These calculated values have been blurred a little, so none is exact

{"compound": "SiGe, ordered as zinc blende (the real alloy is random)", "system": "+1 state of interstitial Sb atoms", "method": "approximate r2SCAN", "remark": "In r2SCAN a form with the displaced host atom further from the guest, or the host further rearranged, lies up to 0.2 eV below the lowest compact form; In r2SCAN the search met a form with two or more host atoms on other elements' sites, 1.3 eV under the path's top", "migration barrier (in all three dimensions) [eV]": 1.16}
{"compound": "CaF2", "space_group": "Fm-3m", "system": "As on interstitial sites in the -1 charge state, fluorite-type", "method": "approximate r2SCAN", "migration barrier (within the (1 1 1) plane) [eV]": 0.33}
{"compound": "hexagonal La2O3", "system": "Ge-on-La substitution directly beside interstitial O", "method": "approximate HSE06", "remark": "the host may rearrange around O_i(+2)", "fixed-charge binding energy for Ge_La(+1) + O_i(+2) → Ge_La–O_i(+3) [eV]": -0.14}
{"compound": "monoclinic ZrO2", "space_group": "P21/c", "system": "Al_Zr-F_O complex", "method": "approximate HSE06", "binding energy (positive if they attract) (Al_Zr(0) + F_O(+1) → Al_Zr–F_O(+1)) [eV]": 0.41}
{"compound": "wurtzite AlN", "system": "Ti_Al substitutional defect in the first coordination shell of the Li_Al substitutional defect", "method": "approximate HSE06", "+1/0 level below the conduction band minimum [eV]": 4.74}
{"compound": "α-quartz SiO2", "system": "Ga_Si-Ga_Si pair", "method": "approximate HSE06", "binding energy associated with Ga_Si(0) + Ga_Si(0) → Ga_Si–Ga_Si(0) [eV]": 0.85}
{"compound": "zinc-blende GaP", "system": "interstitial H", "method": "approximate HSE06", "E(+1/-1) − E_VBM [eV]": 1.25}
{"compound": "Si-I", "system": "S_Si-Sn_Si complex", "method": "approximate HSE06", "binding energy of the pair in charge state +1 [eV]": 0.64}
{"compound": "C-type Y2O3", "system": "O vacancy next to a vacancy left by a missing O atom", "method": "approximate HSE06", "remark": "at or just beyond a band edge in HSE06", "position of the -1/-3 level above the VBM [eV]": 5.92}
{"compound": "zinc-blende InP", "system": "S on P's site next to a vacancy of In", "method": "approximate HSE06", "remark": "S_P–v_In can rearrange into a lower defect", "ε(0/-1) above the valence band maximum [eV]": 0.46}
{"compound": "HfO2", "system": "Si_i in the 0 charge state, polar orthorhombic", "method": "approximate r2SCAN", "hopping barrier for long-range diffusion (along [0 0 1]) [eV]": 1.08}
{"compound": "W", "space_group": "Im-3m", "system": "vanadium migration by the vacancy mechanism, bcc, on W's site, paired with a vacancy of W", "method": "approximate r²SCAN", "migration barrier (in all three dimensions) [eV]": 2.17}
{"compound": "wurtzite GaN", "space_group": "P63mc", "system": "substitutional boron on the gallium sublattice next to a V_N vacancy", "method": "approximate HSE06", "binding energy (positive if they attract) (B_Ga(0) + v_N(+1) → B_Ga–v_N(+1)) [eV]": 1.08}
{"compound": "crystalline InGaZnO4, with Ga and Zn ordered in rows", "system": "Si-on-Ga substitution immediately neighbouring the Li_Zn substitutional defect", "method": "approximate HSE06", "fixed-charge binding energy (q = +1) [eV]": 0.33}
{"compound": "WSe2", "space_group": "P63/mmc", "system": "O(i)^0, bulk 2H", "method": "approximate HSE06", "migration barrier (within the (0 0 1) plane) [eV]": 1.7}
{"compound": "diamond-cubic Ge", "space_group": "Fd-3m", "system": "Ga occupying one Ge site as a nearest neighbour of Al substituting for Ge", "method": "approximate HSE06", "complex binding energy with E_F at mid-gap [eV]": -0.76}
{"compound": "litharge-type SnO", "system": "F_O-N_O pair", "method": "approximate HSE06", "binding energy of the complex formed via F_O(+1) + N_O(-1) → F_O–N_O(0) [eV]": 0.24}
{"compound": "HfZrO4", "space_group": "Pc", "system": "Al_Hf substitutional defect with C at a site normally held by O as its nearest neighbour, an ordered alloy", "method": "approximate HSE06", "binding energy for E_F pinned at the conduction band's bottom [eV]": -0.42}
{"compound": "SiC", "space_group": "P63mc", "system": "mobile interstitial Fe, q = +2, 4H", "method": "approximate r2SCAN", "remark": "At the highest saddle the closed shell isn't the lowest electronic state; If the spin changes on the way, to 4 unpaired electrons, the barrier in r2SCAN could be as low as 2.48 eV; If the spin changes on the way, to 4 unpaired electrons, the barrier in HSE06 could be as low as 2.27 eV; If the spin changes on the way, to 2 unpaired electrons, the barrier in r2SCAN in the smaller cell could be as low as 2.63 eV", "migration barrier (within the (0 0 1) plane) [eV]": 3.14}
{"compound": "ZrSiO4", "space_group": "I41/amd", "system": "Al on Si's site next to La on Zr's site", "method": "approximate HSE06", "ε(-1/-2) referenced to the valence band edge [eV]": 0.8}
{"compound": "α-Al2O3", "system": "complex of Mg on the Al site and substitutional Zr on the Al sublattice", "method": "approximate HSE06", "defect-pair binding energy for Mg_Al(-1) + Zr_Al(-1) → Mg_Al–Zr_Al(-2) [eV]": -0.11}
{"compound": "bulk 2H-WS2", "system": "Mo substituting for W and one O atom in place of a host S atom side by side", "method": "approximate HSE06", "neutral complex dissociation energy [eV]": 0.53}
{"compound": "zinc-blende ZnSe", "system": "nearest-neighbor pair of a Se vacancy and a N atom occupying a Se site", "method": "approximate HSE06", "binding energy when E_F lies at the conduction band's bottom [eV]": 0.11}
{"compound": "diamond", "system": "As on C's site next to a vacancy of C", "method": "approximate HSE06", "energy released by the reaction As_C(+1) + v_C(-1) → As_C–v_C(0) [eV]": 7.05}
{"compound": "hafnon, HfSiO4", "system": "Si on Hf's site next to Si on Hf's site", "method": "approximate HSE06", "remark": "Si_Hf–Si_Hf(+4) may not be converged", "ε(+4/+3) above the valence band maximum [eV]": -0.52}
{"compound": "sinoite (Si2N2O)", "system": "1NN complex of substitutional Al on the Si site with a vacancy left by a missing O atom", "method": "approximate HSE06", "transition level above valence band (+1/-1) [eV]": 2.36}
{"compound": "B1 MgO", "system": "1NN complex of the Sc-on-Mg substitution with the V_O defect", "method": "approximate HSE06", "thermodynamic +3/+2 level above the valence band [eV]": 2.14}
{"compound": "zinc-blende ZnS", "system": "interstitial Ge, q = +2", "method": "approximate HSE06", "remark": "The lowest form's or the saddle's largest moves, in the smaller cell and then in HSE06, add up to over 0.8 Å, so HSE06's value is less sure", "migration energy (in all three dimensions) [eV]": 0.74}
{"compound": "BeO", "space_group": "P63mc", "system": "vacancy-assisted Ti on Be sites (with V_Be) in charge state 0, wurtzite", "method": "approximate r2SCAN", "migration barrier (within the (0 0 1) plane) [eV]": 2.22}
{"compound": "anatase TiO2", "space_group": "I41/amd", "system": "nearest-neighbor pair of a missing oxygen atom and nitrogen at an oxygen site", "method": "approximate HSE06", "remark": "N_O–v_O(+7) may not be converged; N_O–v_O(+1) is lower with its parts further apart; a level of N_O–v_O may be missing", "location of ε(+7/+1) above the valence band edge [eV]": 2.04}
{"compound": "β-Ga2O3", "system": "Ti on the Ga sublattice adjacent to the In_Ga substitutional defect", "method": "approximate HSE06", "complex binding energy with E_F at mid-gap [eV]": -0.13}
{"compound": "zinc-blende GaAs", "space_group": "F-43m", "system": "complex of one Se atom in place of a host As atom and O at a site normally held by As at nearest-neighbour separation", "method": "approximate HSE06", "remark": "the host may rearrange around O_As–Se_As(0)", "location of ε(+2/0) above the valence band edge [eV]": 0.26}